Task: estimate the ML-r2SCAN+rVV10 with HSE06 band edges result for Fd-3m TiW(110) [bcc (110)] on Fm-3m SrO(100) (remark: this method failed a lab check).
Answer: Φ_Bn 0.55 eV

Q: What does ML-r2SCAN give for W53Fe25Nb19B3 metallic glass (remark: a learned potential made the glass)?
A: The density (d) is 14.28 g/cm3.

Task: estimate the ML-r2SCAN result for tetragonal Au2NdGe2 [No. 139].
Answer: shear modulus of elasticity 34.7 GPa

Task: estimate the ML-r2SCAN result for orthorhombic Zn11Ba3 [No. 71].
Answer: Drude plasma energy ħΩ_p 3.63 eV